Neither calculated nor measured, every value below is a machine-learned model's estimate of what the named method would find. Some random noise has been added.

Going by ML-predicted r2SCAN+rVV10, the relaxed separation energy per unit area for the Zn(0001)/CrB-type TaB(111) stack with Mn impurities at 1.4e15 cm⁻² between the layers (remark: this method has passed no lab check, and failed one on pairs that react) should be about 3.25 J/m2.
Checked the ML-predicted r2SCAN relaxed separation energy per unit area for In(101) bonded to LiF(110) (rock salt structure) with 7.5 C atoms per square nanometre in between (remark: not checked against measurements) and got 0.5 J/m2.
Density functional theory with ML-predicted r2SCAN puts the interfacial work of separation (both surfaces relaxed, impurity retained by the one that binds it more strongly) for a film of TiN(001) on CoSi(001) (FeSi structure) with Si impurities at 2.6e14 cm⁻² at the interface (remark: not checked against measurements) at about 0.8 J/m2.
Using ML-predicted r2SCAN, we find that the separation energy per unit area (after relaxation, impurity kept on the side that minimizes the energy) for Co(0001)/rock salt-type LiF(001) with 6.3e14 S atoms per square centimetre between film and substrate (remark: not checked against measurements) is about 0.08 J/m².
The short answer is that the ML-predicted r2SCAN interfacial work of separation (both surfaces relaxed, impurity retained by the one that binds it more strongly) for an interface holding Mg at 10.2 atoms per nm² between Cu(001) and RuB2(110) (ruthenium diboride structure) (remark: not checked against measurements) is about 2.5 J/m2.
We consider Cu(001) on CaF2(111) (fluorite structure) with 1/2 ML of O between them (remark: not checked against measurements), for which the ML-predicted r2SCAN relaxed interfacial work of separation is about 0.29 J/m2.
The relaxed work of separation (cost per unit area of detaching the film, with the impurity on the more favourable face) obtained with ML-predicted r2SCAN for Au(001) deposited over H at a coverage of 0.42 ML on SiO2(110) (rutile structure) (remark: not checked against measurements) is 0.1 J/m².
Modelling a layer of Al3Sc(111) on a substrate of AlF3(01-12) (rhombohedral trifluoride structure) with P at an areal density of 7.6 nm^-2 sandwiched between them (remark: not checked against measurements) with ML-predicted r2SCAN, one finds that the relaxed separation work is 0.4 J/m2.
Result for the Pd(001)/rutile-type RuO2(110) stack with Al impurities at 1.1e15 cm⁻² between the layers (remark: not checked against measurements), ML-predicted r2SCAN level, work of separation (relaxed, with the impurity staying on whichever surface gives the lower energy): 3.5 J/m2.
In ML-predicted r2SCAN+rVV10, the relaxed separation energy per unit area associated with the Cu(111)/TiSi-ended Ti5Si3(10-11) (Mn5Si3 structure) junction incorporating Si at 0.57 monolayer coverage (remark: this method has passed no lab check, and failed one on pairs that react) is 2.9 J/m².
Note on the NiAl(110)/Ti2N(110) (anti-rutile structure) junction incorporating 1.6e14 Cl atoms per square centimetre (remark: this method has passed no lab check, and failed one on pairs that react): relaxed separation work with ML-predicted r2SCAN+rVV10 is 1.65 J/m2.
Result for Re(0001) deposited over Cl at an areal density of 11.1 nm^-2 on tetragonal zirconia-type HfO2(101) (remark: this method failed a lab check: a work of adhesion's change between two substrates), ML-predicted r2SCAN+rVV10 level, relaxed work of separation (impurity left on the energetically preferred surface): about 0.6 J/m².
The short answer is that the ML-predicted r2SCAN+rVV10 relaxed adhesion energy (work per area to split the interface, minimized over which surface keeps the impurity) for the interface between Cd(0001) and FeSi-type RhSi(001) containing 7.3 S atoms per square nanometre (remark: this method has passed no lab check, and failed one on pairs that react) is about 0.7 J/m2.
The ML-predicted r2SCAN+rVV10 number for the relaxed separation work (lower of the values for leaving the impurity on the film or on the substrate) of CuAu(101) on Ru-ended caesium chloride-type RuSi(111) with 2.9 atoms of Ti per square nanometre trapped beneath the film (remark: this method has passed no lab check, and failed one on pairs that react) is 2.9 J/m².
For the Ag(111)/tugarinovite-type MoO2(010) interface after the addition of Mn at 12.1 atoms per nm² (remark: this method has passed no lab check, and failed one on pairs that react), the ML-predicted r2SCAN+rVV10 work of separation (relaxed separated slabs minus the joined interface, per unit area, with the impurity on its preferred side) is about 2.61 J/m2.
